Estimated by a model fitted to DFT

Task: estimate the ML-estimated r2SCAN+rVV10 result for Pnma PtGe(001) on P4/mmm NbIr(101).
Answer: work of separation (WoS) 3.03 J m⁻²

Q: What does ML-estimated r2SCAN+rVV10 give for Sb(01-15)/MgV2O6(001) (remark: this method failed a lab check: work of separation)?
A: The work of separation (WoS) is 0.27 J m⁻².

Q: What does ML-estimated r2SCAN+rVV10 give for LaGa2(0001)/HfRu(100)?
A: The work of separation (WoS) is 3.86 J m⁻².

Task: estimate the ML-estimated r2SCAN+rVV10 result for HfN(100)/AuSn4(010).
Answer: work of separation (WoS) 1.49 J m⁻²

Task: estimate the ML-estimated r2SCAN+rVV10 result for ScAlN2(100) [wurtzite (11-20)]/InGaSb2(100) [zincblende (110)].
Answer: work of separation (WoS) 0.73 J m⁻²

Q: What does ML-estimated r2SCAN+rVV10 give for Nb3B4(001)/TiSe2(0001)?
A: The work of separation (WoS) is 2.31 J m⁻².

Q: What does ML-estimated r2SCAN+rVV10 give for Ta2AlC(0001)/Cu(110)?
A: The work of separation (WoS) is 4.24 J m⁻².

Task: estimate the ML-estimated r2SCAN+rVV10 result for Cs2GeF6(111)/ZnO(10-10).
Answer: work of separation (WoS) 0.53 J m⁻²

Task: estimate the ML-estimated r2SCAN+rVV10 result for LaNi2(111)/HoTl(111).
Answer: work of separation (WoS) 2.6 J m⁻²

Task: estimate the ML-estimated r2SCAN+rVV10 result for WC(10-11)/CaTi2O4(010).
Answer: work of separation (WoS) 2.85 J m⁻²

Q: What does ML-estimated r2SCAN+rVV10 give for Ir2Si(010)/NdAlO3(11-20) (remark: this method failed a lab check: work of separation)?
A: The work of separation (WoS) is 1.62 J m⁻².

Q: What does ML-estimated r2SCAN+rVV10 give for Li(110)/HoTl(100)?
A: The work of separation (WoS) is 1.7 J m⁻².

Task: estimate the ML-estimated r2SCAN+rVV10 result for P-6m2 GaSe(0001) on P63/mmc ScAl3C3(0001).
Answer: work of separation (WoS) 0.85 J m⁻²

Task: estimate the ML-estimated r2SCAN+rVV10 result for ThRh3(100)/MoC(10-10).
Answer: work of separation (WoS) 5.87 J m⁻²

Task: estimate the ML-estimated r2SCAN+rVV10 result for Nb3B4(001)/LuMg(111).
Answer: work of separation (WoS) 3.23 J m⁻²

Task: estimate the ML-estimated r2SCAN+rVV10 result for Pnma Sr2Si(100) on C2/c CaAl4O7(100).
Answer: work of separation (WoS) 1.02 J m⁻²

Q: What does ML-estimated r2SCAN+rVV10 give for FePt(100)/hexagonal MoS2(0001) (remark: this method failed a lab check: work of separation)?
A: The work of separation (WoS) is 1.54 J m⁻².

Task: estimate the ML-estimated r2SCAN+rVV10 result for Pm-3m TbHg(100) on F-43m ScAuSn(110) (remark: this method failed a lab check: work of separation).
Answer: work of separation (WoS) 2.45 J m⁻²

Q: What does ML-estimated r2SCAN+rVV10 give for I4/mcm Ta5Si3(110) on P63/mmc Hf(10-11)?
A: The work of separation (WoS) is 4.15 J m⁻².

Task: estimate the ML-estimated r2SCAN+rVV10 result for Ta2N(0001)/Co2MnSi(111).
Answer: work of separation (WoS) 5.22 J m⁻²

Task: estimate the ML-estimated r2SCAN+rVV10 result for Hf3AlN(010)/NaCl(110) (remark: this method failed a lab check: work of separation).
Answer: work of separation (WoS) 0.87 J m⁻²

Q: What does ML-estimated r2SCAN+rVV10 give for ZrB12(110)/polar orthorhombic ZrO2(110) (remark: this method failed a lab check: work of separation)?
A: The work of separation (WoS) is 2.87 J m⁻².

Task: estimate the ML-estimated r2SCAN+rVV10 result for Pm-3m ThRh3(100) on I4/mcm Hf2Si(101).
Answer: work of separation (WoS) 5.44 J m⁻²

Task: estimate the ML-estimated r2SCAN+rVV10 result for P6322 Ni3N(10-11) on P21/m MoTe2(001).
Answer: work of separation (WoS) 1.84 J m⁻²

Q: What does ML-estimated r2SCAN+rVV10 give for P63/mmc CuAlO2(11-20) on P63/mmc BaNiO3(10-10)?
A: The work of separation (WoS) is 0.68 J m⁻².

Q: What does ML-estimated r2SCAN+rVV10 give for Cu3Al(100)/Li2PdO2(011) (remark: this method failed a lab check: work of separation)?
A: The work of separation (WoS) is 1.08 J m⁻².

Q: What does ML-estimated r2SCAN+rVV10 give for NbTe2(20-1)/TiSi(210)?
A: The work of separation (WoS) is 0.79 J m⁻².

Task: estimate the ML-estimated r2SCAN+rVV10 result for In(110)/Hf5Ge3(10-10).
Answer: work of separation (WoS) 2.62 J m⁻²

Task: estimate the ML-estimated r2SCAN+rVV10 result for the interface between Ca(001) and tugarinovite-structured MoO2(−101) (remark: this method has passed no lab check, and failed one on pairs that react).
Answer: interfacial cleavage energy 2.53 J m⁻²

Q: What does ML-estimated r2SCAN+rVV10 give for CdTe(110)/CaCN2(01-12)?
A: The work of separation (WoS) is 0.32 J m⁻².

Q: What does ML-estimated r2SCAN+rVV10 give for Ag2F(10-10)/Ni3Sn4(001)?
A: The work of separation (WoS) is 1.68 J m⁻².

Q: What does ML-estimated r2SCAN+rVV10 give for Ca(110)/MgO2H2(0001) (remark: this method failed a lab check: work of separation)?
A: The work of separation (WoS) is 0.7 J m⁻².